# Predictions of a model fitted to DFT for materials that may not exist

We ran ML-r2SCAN+rVV10 with HSE06 band edges on P63/mmc C(0001) on P63/mmc BaAgSb(0001), fit 2 (remark: this method failed a lab check) and found that its barrier height ΦBn is 0.88 eV.
We ran ML-r2SCAN+rVV10 with HSE06 band edges on Fm-3m Pt(100) on Ia-3 La2O3(110) (remark: this method failed a lab check) and found that its barrier height ΦBn is 2.46 eV.
When Pbcn W2C(111) on I4/mmm K2HgO2(101), fit 3 is calculated with ML-r2SCAN+rVV10 with HSE06 band edges (remark: this method failed a lab check), the barrier height ΦBn is 0.65 eV.
When a tantalum nitride (10-10) [P-62m] contact to antifluorite lithium oxide (111) is calculated with ML-r2SCAN+rVV10 with HSE06 band edges (remark: this method failed a lab check), the barrier height ΦBn is 2.53 eV.
When a cubic ruthenium aluminide (110) contact to cubic zinc aluminate (110) is calculated with ML-r2SCAN+rVV10 with HSE06 band edges (remark: this method failed a lab check), the barrier height ΦBn is 2.52 eV.
We ran ML-r2SCAN+rVV10 with HSE06 band edges on an orthorhombic ZrPtGe(101) contact to cubic potassium magnesium fluoride (100), fit 2 (remark: this method failed a lab check) and found that its barrier height ΦBn is 3.01 eV.
When an α-Ta(110) contact to orthorhombic potassium niobate (100) is calculated with ML-r2SCAN+rVV10 with HSE06 band edges (remark: this method failed a lab check), the barrier height ΦBn is -0.06 eV.
We ran ML-r2SCAN+rVV10 with HSE06 band edges on a D88 pentatitanium trisilicide (0001) contact to hexagonal perovskite Ba5Ta4O15(0001) (remark: this method failed a lab check) and found that its barrier height ΦBn is 0.40 eV.